# Properties predicted by machine learning

Calculations on YFeS3 [P63cm] with ML-r²SCAN+U shifted to the HSE06 gap yield an Abbe number of 5.73. With ML-DFT-r2SCAN, we obtain for FrReF8 [P4/nmm] a cv at 298 K of 0.359 J g⁻¹ K⁻¹. With ML-r²SCAN+U, we obtain for Ag2 Ba2 H12 Ni1 [P-1] an estimated change in band gap per unit volumetric strain of 1.46 eV. With ML-r²SCAN+rVV10 shifted to the HSE06 gap, we obtain for CuAu3Te2 [R-3m] a photon energy hν at the 10 per micron onset of direct absorption of 2.16 eV. Calculations on Cs1 F6 Fr2 La1 [Immm] with ML-r²SCAN shifted to the HSE06 gap yield a static index of refraction (electronic only) of 1.499. Calculations on F3 Zn1 [C2/c] with ML-DFT-r2SCAN yield an energy offset between the first and second valence bands of 0.007 eV. With ML-DFT-r2SCAN, we obtain for Ag1 Co1 Cr1 Os1 [Pmmm] an interband ε2 at 0.75 eV of 53. With ML-DFT-r2SCAN, we obtain for Ag4 Au1 Y2 Zn3 [P-4m2] an inverse volume compressibility of 88 GPa.